Output of a DFT surrogate for materials that may not exist

compound & symmetry & theory & result \\
\hline
PtSi2O5 & Cmce & ML-r²SCAN & mean linear thermal expansion at 300 K 5.0 ppm/K \\
Mn3Co2Pt5O10 & R-3m & ML-r2SCAN+U & mean linear thermal expansion at 300 K 5.6 ppm/K \\
BiMgO3 & Cm & ML-r²SCAN & mean linear thermal expansion at 300 K 8.5 ppm/K \\
Hf1 O6 Pt2 & #162 & ML-r2SCAN, quasi-harmonic to first order & mean linear thermal expansion at 300 K by r2SCAN 3.7 10⁻⁶/K \\